Provenance: each value below was estimated by a machine-learned model emulating the named method, and none was calculated or measured. Some random noise has been added.

For one C atom in an interstitial position immediately neighbouring the Co_i defect in zinc-blende InP, the pair binding energy (neutral charge states, negative if unbound) at the ML-predicted HSE06 level of theory is about 2.7 eV.
For an interstitial N atom as a nearest neighbour of one As atom in place of a host F atom in fluorite CaF2, the neutral binding energy (referenced to the two isolated neutral defects, positive if pairing is favoured) at the ML-predicted HSE06 level of theory is 4.81 eV.
Our ML-predicted HSE06 estimate of the association energy (energy released on pairing, with all species neutral) for one Li atom in an interstitial position directly beside interstitial Au in fluorite CaF2 is 4.6 eV.
Within ML-predicted HSE06, the pairing energy (isolated neutral defects minus neutral pair, positive if bound) for H substituting for S directly beside Au occupying one Mo site in monolayer MoS2 comes to 1.7 eV.
ML-predicted HSE06 predicts the pairing energy (isolated neutral defects minus neutral pair, positive if bound) for the 1NN complex of Hf on the Al sublattice with the Ni interstitial in AlN to be about 0.7 eV.
For the neutral complex binding energy for Cu at an interstitial site paired with substitutional La on the Ga site at nearest-neighbour distance in In0.5Ga0.5As, with In and Ga in alternate (001) planes (the real alloy is mostly random), the ML-predicted HSE06 value is about 0.6 eV.
Applied to Te substituting for O and the Te-on-O substitution side by side in crystalline InGaZnO4, with Ga and Zn ordered in rows, ML-predicted HSE06 gives the binding energy (drop in energy from two distant neutral defects to one neutral pair) as about 0.3 eV.
The entry for the first-neighbour pair formed by the Sr_Cd substitutional defect and H substituting for Te in zinc-blende CdTe records the ML-predicted HSE06 association energy (energy released on pairing, with all species neutral) as 1.0 eV.
As for Si substituting for O and substitutional H on the O site in adjacent positions in the bixbyite Sc2O3 lattice, the neutral binding energy (referenced to the two isolated neutral defects, positive if pairing is favoured) with ML-predicted HSE06 comes out at -0.5 eV.
Going by ML-predicted HSE06, the binding energy (neutral pair relative to its separate neutral parts, positive if bound) for a pair of adjacent defects in monolayer MoS2 comprising one Si atom in place of a host S atom and a vacancy left by a missing S atom should be about 1.6 eV.
According to ML-predicted HSE06, the association energy (energy released on pairing, with all species neutral) for the first-neighbour pair formed by O occupying one Se site and substitutional vanadium on the W site in WSe2 (P63/mmc) equals 0.4 eV.
In the case of a complex of a single S atom replacing O and vanadium at a site normally held by Ge at nearest-neighbour separation in quartz-type GeO2, the pair dissociation energy (energy needed to split the neutral pair into isolated neutral defects) from ML-predicted HSE06 is about -0.2 eV.
The short answer is that the ML-predicted HSE06 neutral-state binding energy for bulk 2H-WS2 with O at an interstitial site sitting right next to the Mg_W substitutional defect is about 0.7 eV.
Result for Mn at an interstitial site adjacent to Se occupying one As site in zinc-blende BAs, ML-predicted HSE06 level, binding energy (drop in energy from two distant neutral defects to one neutral pair): about 0.8 eV.
We consider the nearest-neighbour configuration of Nb on the Ga sublattice and one W atom in place of a host Ga atom in Ga2O3 (C2/m), for which the ML-predicted HSE06 complex binding energy (sum of the two neutral formation energies minus that of the neutral pair) is -0.7 eV.
If you need the defect-pair binding energy for zinc-blende ZnTe with the S interstitial sitting right next to an extra Pd atom between lattice sites (remark: all defects neutral), ML-predicted HSE06 gives 1.30 eV.
For the binding energy (energy released when two neutral defects form a neutral pair) for one B atom in an interstitial position as a nearest neighbour of the Sc interstitial in 4H-SiC, the ML-predicted HSE06 value is 1.6 eV.
